Crystal	Space group	System	Method	Remark	Result
amorphous TiZrAlOx (Ti:Zr:Al = 40:37:23)	-	-	ML-r²SCAN with HSE06's shift	a learned potential made the glass; this method failed a lab check	estimated Tauc gap 4.28 eV
Ca4As2O	#122	F atom occupying an O lattice site (F_O)	ML-r²SCAN+rVV10 with HSE06 band edges	further charges may be stable	transition level above valence band (+1/0) 1.89 eV
6H-SiC(0001)/Li interface	-	-	ML-r²SCAN with HSE06 band edges	this method failed a lab check	electron barrier 0.90 eV
In0.125Al0.375Ga0.5As0.625P0.375/In0.1875Al0.8125As0.5Sb0.5 on InAs0.6875Sb0.3125(001)	-	-	ML-HSE06 + spin-orbit coupling	this method failed a lab check	hole barrier from the first layer into the second 0.06 eV